Estimated by a model fitted to DFT

the YbIn(110)/perovskite CaSnO3(010) interface was studied in ML-estimated r2SCAN+rVV10 (remark: this method failed a lab check: work of separation), where its ideal work of separation (W_sep) equals 2.45 J/m².
the V3B4(112)/bcc W(110) interface was studied in ML-estimated r2SCAN+rVV10, where its ideal work of separation (W_sep) equals 5.76 J/m².
Within ML-estimated r2SCAN+rVV10, the ZrIr3(100)/Zr5Te4(110) interface is found to have an ideal work of separation (W_sep) of 2.72 J/m².
the SrTiO3(100)/In2Si2O7(110) interface was studied in ML-estimated r2SCAN+rVV10, where its ideal work of separation (W_sep) equals 1.43 J/m².
the K2PtCl4(201)/K2PtS2(011) interface was studied in ML-estimated r2SCAN+rVV10, where its ideal work of separation (W_sep) equals 0.27 J/m².
Within ML-estimated r2SCAN+rVV10, Pm-3m Ti3AlC(111) on P-3c1 Mg4Nb2O9(0001) (remark: this method failed a lab check: work of separation) is found to have an ideal work of separation (W_sep) of 2.34 J/m².
Within ML-estimated r2SCAN+rVV10, the PdCoO2(0001)/Mg2V2O7(010) interface (remark: this method failed a lab check: work of separation) is found to have an ideal work of separation (W_sep) of 1.8 J/m².
the Cr2AlC(0001)/Cu(100) interface was studied in ML-estimated r2SCAN+rVV10, where its ideal work of separation (W_sep) equals 4.32 J/m².
Within ML-estimated r2SCAN+rVV10, I41/amd MoB(001) on I4/mmm TiH2(101) is found to have an ideal work of separation (W_sep) of 3.23 J/m².
Within ML-estimated r2SCAN+rVV10, the ZnSiN2(010)/AlInN2(010) [wurtzite (10-10)] interface is found to have an ideal work of separation (W_sep) of 2.32 J/m².
the Cr(110)/Hf5Al3N(10-10) interface was studied in ML-estimated r2SCAN+rVV10, where its ideal work of separation (W_sep) equals 3.57 J/m².
the Au(110)/Li(100) interface was studied in ML-estimated r2SCAN+rVV10, where its ideal work of separation (W_sep) equals 2.9 J/m².
the Nb2AlC(0001)/hexagonal GaN(0001)A interface was studied in ML-estimated r2SCAN+rVV10 (remark: this method failed a lab check: work of separation), where its ideal work of separation (W_sep) equals 4.6 J/m².
the NbB(010)/CaZn2As2(10-11) interface was studied in ML-estimated r2SCAN+rVV10 (remark: this method failed a lab check: work of separation), where its ideal work of separation (W_sep) equals 2.07 J/m².
Within ML-estimated r2SCAN+rVV10, the WC(10-10)/KBiS2(10-14) interface (remark: this method failed a lab check: work of separation) is found to have an ideal work of separation (W_sep) of 0.84 J/m².
the TiAl3(001)/NaMgF3(101) interface was studied in ML-estimated r2SCAN+rVV10 (remark: this method failed a lab check: work of separation), where its ideal work of separation (W_sep) equals 1.01 J/m².
the rhombohedral InSe(0001)/KNdS2(0001) interface was studied in ML-estimated r2SCAN+rVV10, where its ideal work of separation (W_sep) equals 0.23 J/m².
Within ML-estimated r2SCAN+rVV10, the YSe(100)/TaB(010) interface is found to have an ideal work of separation (W_sep) of 2.26 J/m².
Within ML-estimated r2SCAN+rVV10, the hexagonal La(0001)/RbNdSe2(10-11) interface (remark: this method failed a lab check: work of separation) is found to have an ideal work of separation (W_sep) of 1.03 J/m².
Pnma LaScO3(001) on Pnma CaSnO3(001) was studied in ML-estimated r2SCAN+rVV10, where its ideal work of separation (W_sep) equals 3.27 J/m².
Within ML-estimated r2SCAN+rVV10, the ZrRu(111)/PrHg(110) interface is found to have an ideal work of separation (W_sep) of 3.19 J/m².
the hexagonal Co(0001)/AuSn4(001) interface was studied in ML-estimated r2SCAN+rVV10, where its ideal work of separation (W_sep) equals 2.53 J/m².
Within ML-estimated r2SCAN+rVV10, the YB2(10-10)/BaSe(100) interface (remark: this method failed a lab check: work of separation) is found to have an ideal work of separation (W_sep) of 1.11 J/m².
Within ML-estimated r2SCAN+rVV10, Cu(111)/Ta-terminated Ta2B(001) (remark: this method has passed no lab check, and failed one on pairs that react) is found to have a separation work of 4.12 J/m².